amorphous Ge26P14Te31Se29 was studied in ML-r²SCAN (remark: a learned potential made the glass), where its static dielectric constant ε<sub>0</sub> equals 16.3. The (010) facet of RhCo<sub>8</sub>Fe<sub>3</sub>Y<sub>24</sub> (space group Cmm2, orthorhombic) was studied in ML-RPBE, where its *CO adsorption energy ΔE from RPBE equals -2.28 eV. the NbCr<sub>2</sub>/Ga<sub>2</sub>AsSb(110) interface was studied in ML-r²SCAN with HSE06 band edges (remark: this method failed a lab check), where its n-SBH equals 0.08 eV. Within ML-r²SCAN+rVV10, amorphous Pt60Si30La10 oxide (remark: a learned potential made the glass) is found to have a mass density (ρ) of 6.15 g/cm3. amorphous SiO2/HfO2 with an oxide layer of 50% Lu and 50% Ti was studied in ML-r²SCAN (remark: a learned potential made the glass; this method failed a lab check; the HfO2 is largely crystalline), where its ΔV<sub>th</sub> equals -0.091 V. W3Ga on amorphous SiO2 was studied in ML-r²SCAN (remark: a learned potential made the glass; this method failed a lab check), where its gate electrode EWF equals 4.31 eV. Within ML-r²SCAN, the (0001) facet of Zr<sub>3</sub>Ge<sub>2</sub>C<sub>2</sub> (space group R-3m, rhombohedral) is found to have a WF of 5.10 eV. Within ML-r²SCAN+rVV10 with HSE06 band edges, the Tl(0001)–La-terminated X1 oxyorthosilicate-type La<sub>2</sub>SiO<sub>5</sub>(010) interface is found to have an n-SBH of 2.23 eV. Within ML-HSE, KAlC<sub>2</sub>N<sub>4</sub> (space group P-4n2, tetragonal) is found to have a predicted bandgap of 5.09 eV. Within ML-r²SCAN+rVV10, U<sub>2</sub>Na<sub>2</sub>O<sub>7</sub> (space group Fmmm, orthorhombic) is found to have an effective hole mass of 2.27 mₑ. Within ML-r²SCAN, Ta<sub>16</sub>S<sub>31</sub> (space group R3m, rhombohedral) is found to have a plasma frequency ω<sub>p</sub> of 1.43 eV. Within ML-GGA-PBEsol, the (110) facet of AlAu<sub>5</sub>Ba<sub>10</sub> (space group Fmm2, orthorhombic) is found to have an E<sub>surf</sub> of 0.42 J/m^2. Within ML-r²SCAN, Cu2CdSnS4 (space group I-42m) (at 300 K) is found to have a κ<sub>L</sub> (isotopically pure) of 6.3 W/(m K). Bi<sub>2</sub>Rb<sub>3</sub>KCs<sub>2</sub>Cl<sub>12</sub> (space group C2/c, monoclinic) was studied in ML-r²SCAN and r²SCAN+rVV10, where its total (electronic + ionic) dielectric constant equals 7.4. Pd<sub>17</sub>NiS<sub>36</sub> (space group P2/m, monoclinic) was studied in ML-r²SCAN+rVV10, where its formation enthalpy equals -0.33 eV/atom. Within ML-DD-RSH-CAM, a K monovacancy (V<sub>K</sub>) in Ca<sub>2</sub>Ba<sub>6</sub>K<sub>3</sub>As<sub>3</sub>S<sub>2</sub>O<sub>11</sub> (space group Pnma, orthorhombic) (remark: further charges may be stable) is found to have a (+/0) thermodynamic transition level above the valence band edge of 0.32 eV. Within ML-r²SCAN+rVV10 with HSE06 band edges, P4mm BaTiO3(110) on P42/mnm NiF2(110) is found to have a valence band offset of the film with respect to the substrate of 0.79 eV. Within ML-r²SCAN, ScPt (space group P4/mmm) is found to have a plasma frequency ω<sub>p</sub> of 7.24 eV. In<sub>3</sub>CoLa<sub>8</sub> (space group P6<sub>3</sub>mc, hexagonal) was studied in ML-r²SCAN, where its modulus of rigidity (G) equals 17.7 GPa. Within ML-r²SCAN+rVV10, a PrHg(111)/PaIr<sub>3</sub>(111) junction, lattice match 2 (remark: this method failed a lab check) is found to have a work of separation per unit area of 2.93 J/m^2. the Nb<sub>5</sub>Si<sub>3</sub>/InGaAs<sub>2</sub>(001) interface was studied in ML-r²SCAN with HSE06 band edges (remark: this method failed a lab check), where its n-SBH equals -0.06 eV. Mg in Ru at 750 K was studied in ML-r²SCAN, where its Gibbs free energy of grain boundary segregation equals -0.57 eV. the Nb<sub>5</sub>Si<sub>3</sub>/AlN(000-1) interface was studied in ML-r²SCAN, where its interface energy E<sub>int</sub> equals 2.77 J/m^2. Fe(C4H4N8)(SCN)2·2H2O (space group P-1) was studied in ML-HSE, where its optical permittivity ε<sub>opt</sub> equals 3.33.